Estimated by a model fitted to DFT

monoclinic HfO2, Na occupying one Hf site as a nearest neighbour of Na at a site normally held by Hf
functional: estimated HSE06
complex binding energy with E_F at the conduction band's bottom: -1.68 eV